# ML estimates for possibly hypothetical materials (not first-principles results)

tetragonal Ba6NbIn5Au (P4/mcc) by ML-r2SCAN meta-GGA → reflectance (450 nm) 50.9 %
orthorhombic Hf6Rh2Au (Immm) by ML-r2SCAN meta-GGA → reflectance (450 nm) 51.0 %
Zr2MnIn (Pmma) by ML-r2SCAN meta-GGA → reflectance (450 nm) 52.2 %
orthorhombic La2Sn3Ge2Au6 (Pnnm) by ML-r2SCAN meta-GGA → reflectance (450 nm) 55.9 %
Nb12GaZr3 (Pmmm) by ML-r2SCAN meta-GGA → reflectance (450 nm) 56.1 %
tetragonal Ba2Ag4BiAs3 (P-4m2) by ML-r2SCAN+rVV10 → reflectance (450 nm) 42.1 %
rhombohedral Ca4In2NiPt3 (R3m) by ML-r2SCAN meta-GGA → reflectance (450 nm) 48.0 %
La7Al2Te6As (Pm) by ML-r2SCAN+rVV10 → reflectance (450 nm) 28.2 %
cubic Ca3WO (Pm-3m) by ML-r2SCAN meta-GGA → reflectance (450 nm) 41.2 %
orthorhombic NbRh (Cmmm) by ML-r2SCAN meta-GGA → reflectance (450 nm) 58.0 %
CaMgSc (P4/nmm) by ML-r2SCAN meta-GGA → reflectance (450 nm) 55.9 %
cubic Pt6PdZn (Pm-3) by ML-r2SCAN meta-GGA → reflectance (450 nm) 66.5 %
orthorhombic Ge3As3Rh8Pb2 (Imm2) by ML-r2SCAN meta-GGA → reflectance (450 nm) 49.0 %
orthorhombic La2Sc2Co3Pt4Rh2 (Cmmm) by ML-r2SCAN meta-GGA → reflectance (450 nm) 54.0 %
cubic MgIn (Pm-3m) by ML-r2SCAN meta-GGA → reflectance (450 nm) 85.4 %
orthorhombic Os2AlPd (Amm2) by ML-r2SCAN meta-GGA → reflectance (450 nm) 57.1 %